Surrogate-model predictions

a TaIr3(100)/Sc5Si3(10-10) stack was studied in ML-estimated r2SCAN+rVV10, where its work of separation equals 5.2 J/m².
a Nb3Te(110)/Te(10-10) stack was studied in ML-estimated r2SCAN+rVV10 (remark: this method failed a lab check: work of separation), where its work of separation equals 3.7 J/m².
a monoclinic MoTe2(001)/Zr3AlN(001) stack was studied in ML-estimated r2SCAN+rVV10, where its work of separation equals 1.5 J/m².
Within ML-estimated r2SCAN+rVV10, Al(111)/SrO-ended SrTiO3(001) (remark: this method failed a lab check: a work of adhesion's change between two substrates) is found to have a work of separation of 1.1 J/m².
P213 PtAl(110) on Fm-3m Pd(100) was studied in ML-estimated r2SCAN+rVV10, where its work of separation equals 3.9 J/m².
Fd-3m Ge(100) on I4/mmm Ca4Sb2O(001) was studied in ML-estimated r2SCAN+rVV10, where its work of separation equals 0.9 J/m².
Within ML-estimated r2SCAN+rVV10, an YH2(111)/hexagonal GaN(0001)B stack (remark: this method failed a lab check: work of separation) is found to have a work of separation of 2.3 J/m².
Within ML-estimated r2SCAN+rVV10, a RuO2(100)/Ca2Ta2O7(110) stack (remark: this method failed a lab check: work of separation) is found to have a work of separation of 0.9 J/m².
Within ML-estimated r2SCAN+rVV10, R-3m Bi(0001) on P-3m1 ZrTe2(0001) is found to have a work of separation of 0.4 J/m².
a ZrSi2(021)/Cu(110) stack was studied in ML-estimated r2SCAN+rVV10, where its work of separation equals 3 J/m².
a TiC(100)/SrNb4O6(001) stack was studied in ML-estimated r2SCAN+rVV10, where its work of separation equals 2.2 J/m².
Within ML-estimated r2SCAN+rVV10, a V3Sb(100)/Nb3B4(001) stack is found to have a work of separation of 4.3 J/m².
Within ML-estimated r2SCAN+rVV10, Fm-3m NbN(100) on Pnma Sr2Si(001) (remark: this method failed a lab check: work of separation) is found to have a work of separation of 1 J/m².
Within ML-estimated r2SCAN+rVV10, a NaI(100)/BP(100) stack is found to have a work of separation of 0.3 J/m².
a Ra(100)/Rh(110) stack was studied in ML-estimated r2SCAN+rVV10, where its work of separation equals 2.5 J/m².
a BaAg5(10-10)/Ir3Si4(100) stack was studied in ML-estimated r2SCAN+rVV10, where its work of separation equals 2 J/m².
Within ML-estimated r2SCAN+rVV10, an AgScSe2(10-10)/BaF2(111) stack is found to have a work of separation of 0.8 J/m².
Fm-3m Cu(111) on R-3m As(0001) was studied in ML-estimated r2SCAN+rVV10, where its work of separation equals 1.4 J/m².
Within ML-estimated r2SCAN+rVV10, Fm-3m Co2FeAl(110) on Pbca PdS2(001) (remark: this method failed a lab check: work of separation) is found to have a work of separation of 1.6 J/m².
a Ru7B3(0001)/SrSn2As2(0001) stack was studied in ML-estimated r2SCAN+rVV10, where its work of separation equals 2.3 J/m².
Within ML-estimated r2SCAN+rVV10, a Bi(0001)/Hf(0001) stack is found to have a work of separation of 1.5 J/m².
Within ML-estimated r2SCAN+rVV10, a cubic TaN(100)/Sr(0001) stack is found to have a work of separation of 1.2 J/m².
Within ML-estimated r2SCAN+rVV10, a TaC(100)/Ni2Si(100) stack is found to have a work of separation of 3.6 J/m².
Within ML-estimated r2SCAN+rVV10, Cmcm HfTe5(010) on P4/mmm CoPt(001) is found to have a work of separation of 1.6 J/m².